Surrogate-model predictions

ML-r2SCAN+rVV10 predicts that B1 NdS(100) on a rhombohedral RbHoSe2(11-20) substrate (remark: this method failed a lab check: work of separation) has a work per unit area to separate the interface into two free surfaces of 0.8 J m-2. ML-r2SCAN+rVV10 predicts that I4/mcm CuAl2(110) on P212121 BaGeO3(001) (remark: this method failed a lab check: work of separation) has a work per unit area to separate the interface into two free surfaces of 1 J m-2. ML-r2SCAN+rVV10 predicts that CuZn(110)/TaSi2(10−11) (remark: this method has passed no lab check, and failed one on pairs that react) has a reversible work per unit area to separate the interface into two free surfaces of 2.8 J m-2. ML-r2SCAN+rVV10 gives tetragonal Hf5Te4(100) on a tetragonal ZnSiAs2(110) substrate (remark: this method failed a lab check: work of separation) a work per unit area to separate the interface into two free surfaces of 0.9 J m-2. ML-r2SCAN+rVV10 gives cubic K2O(111) on a rhombohedral La2GeI2(0001) substrate a work per unit area to separate the interface into two free surfaces of 0.4 J m-2. ML-r2SCAN+rVV10 predicts that tetragonal ZrH2(101) on an orthorhombic Nb2B3(010) substrate has a work per unit area to separate the interface into two free surfaces of 3.5 J m-2. ML-r2SCAN+rVV10 gives cubic HfN(100) on a cubic HfC(100) substrate a work per unit area to separate the interface into two free surfaces of 4.4 J m-2. ML-r2SCAN+rVV10 gives Fm-3m Ir(111) on Pm-3n Nb3Ge(111) a work per unit area to separate the interface into two free surfaces of 4.7 J m-2. ML-r2SCAN+rVV10 gives tetragonal TiAlN2(001) [rock salt (100)] on an orthorhombic CoGe2(110) substrate a work per unit area to separate the interface into two free surfaces of 2.9 J m-2. ML-r2SCAN+rVV10 gives cubic SrTiO3(100) on a thortveitite-type In2Si2O7(110) substrate a work per unit area to separate the interface into two free surfaces of 1.4 J m-2. ML-r2SCAN+rVV10 predicts that monoclinic MoO2(100) on a trigonal GeO2(10-10) substrate (remark: this method failed a lab check: work of separation) has a work per unit area to separate the interface into two free surfaces of 3.4 J m-2. ML-r2SCAN+rVV10 predicts that kesterite-type Cu2ZnSnS4(001) on a hexagonal ZnO(11-20) substrate has a work per unit area to separate the interface into two free surfaces of 1.3 J m-2. ML-r2SCAN+rVV10 predicts that rhombohedral Ni3S2(10-11) on a tetragonal NbP(001) substrate has a work per unit area to separate the interface into two free surfaces of 3.2 J m-2. ML-r2SCAN+rVV10 gives cubic GaAs(110) on a cubic ErAuSn(110) substrate a work per unit area to separate the interface into two free surfaces of 1.5 J m-2. ML-r2SCAN+rVV10 gives tetragonal InBi(001) on a B2 YbIn(110) substrate a work per unit area to separate the interface into two free surfaces of 1 J m-2. ML-r2SCAN+rVV10 predicts that cubic YP(100) on a tetragonal TaMoN(001) substrate has a work per unit area to separate the interface into two free surfaces of 1.2 J m-2. ML-r2SCAN+rVV10 predicts that P63/mmc Os(10-10) on Fm-3m GeTe(100) (remark: this method failed a lab check: work of separation) has a work per unit area to separate the interface into two free surfaces of 2.9 J m-2. ML-r2SCAN+rVV10 gives cubic Mo3Si(100) on a rhombohedral AgScO2(01-12) substrate (remark: this method failed a lab check: work of separation) a work per unit area to separate the interface into two free surfaces of 1.8 J m-2. ML-r2SCAN+rVV10 predicts that rutile-type RuO2(110) on a Cu3Au-type HfIr3(100) substrate has a work per unit area to separate the interface into two free surfaces of 3.6 J m-2. ML-r2SCAN+rVV10 gives lorándite TlAsS2(001) on a cubic BaSnO3(100) substrate a work per unit area to separate the interface into two free surfaces of 1 J m-2. ML-r2SCAN+rVV10 predicts that t-ZrO2(100) on an orthorhombic Rh2O3(001) substrate has a work per unit area to separate the interface into two free surfaces of 2.1 J m-2. ML-r2SCAN+rVV10 predicts that orthorhombic Hf3AlN(021) on a rhombohedral ScAlCO(10-11) substrate (remark: this method failed a lab check: work of separation) has a work per unit area to separate the interface into two free surfaces of 2.9 J m-2. ML-r2SCAN+rVV10 gives P42/mnm MnF2(100) on I4/mmm Ca4Sb2O(001) a work per unit area to separate the interface into two free surfaces of 0.9 J m-2. ML-r2SCAN+rVV10 predicts that P63/mmc Hf(0001) on Fddd Ag2SO4(011) (remark: this method failed a lab check: work of separation) has a work per unit area to separate the interface into two free surfaces of 2.9 J m-2. ML-r2SCAN+rVV10 predicts that TaN(10-10) [P-6m2] on a cubic ScPd3(110) substrate has a work per unit area to separate the interface into two free surfaces of 2.4 J m-2. ML-r2SCAN+rVV10 gives P-3m1 NiTe2(0001) on Pbam Ru5Si3(100) a work per unit area to separate the interface into two free surfaces of 2.4 J m-2. ML-r2SCAN+rVV10 predicts that body-centered cubic W(100) on a trigonal MgBr2(0001) substrate (remark: this method failed a lab check: work of separation) has a work per unit area to separate the interface into two free surfaces of 0.6 J m-2. ML-r2SCAN+rVV10 predicts that tetragonal Ti2N(210) on a cubic HfO2(111) substrate (remark: this method failed a lab check: work of separation) has a work per unit area to separate the interface into two free surfaces of 2.1 J m-2. ML-r2SCAN+rVV10 predicts that 3C-Ag(100) on a tetragonal TaAs(103) substrate has a work per unit area to separate the interface into two free surfaces of 1.6 J m-2. ML-r2SCAN+rVV10 gives hexagonal LiPd(10-10) on an antifluorite Rh2P(111) substrate a work per unit area to separate the interface into two free surfaces of 2.7 J m-2. ML-r2SCAN+rVV10 predicts that hexagonal Hf5Ge3(10-10) on a cubic LaPt2(110) substrate has a work per unit area to separate the interface into two free surfaces of 3.5 J m-2. ML-r2SCAN+rVV10 predicts that D03 LaMg3(110) on a tetragonal MnGa(001) substrate has a work per unit area to separate the interface into two free surfaces of 2.5 J m-2.